Surrogate-model predictions for materials that may not exist (not simulated directly).

ML-r2SCAN+rVV10 predicts that C11H16Ag4I4N4 (P2/c) has an effective mass (holes) of 1.80 mₑ.
ML-r2SCAN+rVV10 gives KNaP8H14N16O6 (P-421m) an effective mass (holes) of 7.4 mₑ.
an ML model of a calculation of effective masses (r2SCAN on HSE06+D3's structure, without spin-orbit coupling) predicts that Y2Sc4Te3Se6 (P21/c) has an average effective mass of holes of 0.37 mₑ.
ML-r2SCAN+U gives Cu4Ti3O8 (R-3m) an effective mass (holes) of 4.4 mₑ.
ML-r2SCAN+rVV10 predicts that CsCa2At5 (Immm) has an effective mass (holes) of 1.28 mₑ.
ML-DFT-r2SCAN gives NaCaTaO4 (Imma) an effective mass (holes) of 3.5 mₑ.
ML-DFT-r2SCAN gives Ac2LaNb3O12 (C2/m) an effective mass (holes) of 2.86 mₑ.
ML-DFT-r2SCAN predicts that Rb2LiPO4 (C2/m) has an effective mass (holes) of 8.5 mₑ.